Estimates for ideal, clean interfaces

ML-estimated r²SCAN+rVV10 gives InGaP₂(100) (P4̄m2) [zincblende (110)] covered by Y₂Ti₂O₇(110) (Fd3̄m) a work of interfacial separation of 0.63 J/m^2. ML-estimated r²SCAN+rVV10 predicts that Cc Ga2Se3(010) on F-43m ScPtSb(110) has a work of interfacial separation of 1.15 J/m^2. ML-estimated r²SCAN+rVV10 gives YGe(001) (Cmcm) covered by Nb₆C₅(110) (C2/m) a work of interfacial separation of 2.64 J/m^2. ML-estimated r²SCAN+rVV10 gives AgMg(110) on B-ended AlB2(0001) (aluminium diboride structure) (remark: this method has passed no lab check, and failed one on pairs that react) a work of separation (WoS) of 2.43 J/m^2. ML-estimated r²SCAN+rVV10 predicts that Pm-3m SrTl(110) on F-43m CdS(100) (remark: this method failed a lab check: work of separation) has a work of interfacial separation of 1.33 J/m^2. ML-estimated r²SCAN+rVV10 predicts that ThO₂(110) (Fm3̄m) covered by Nb₃S₄(112̄0) (P6₃/m) (remark: this method failed a lab check: work of separation) has a work of interfacial separation of 0.72 J/m^2. ML-estimated r²SCAN+rVV10 gives Sc₂O₂S(0001) (P6₃/mmc) covered by BaZrN₂(001) (P4/nmm) a work of interfacial separation of 0.68 J/m^2. ML-estimated r²SCAN+rVV10 gives Pnma HfSi(001) on Pnma ZrPtGe(001) a work of interfacial separation of 3.35 J/m^2.